Learned estimates of DFT results (not calculations)

We ran ML-r2SCAN+rVV10 on Sr16Sc7BBi16 (space group P1) and found that its shear modulus is 20 GPa.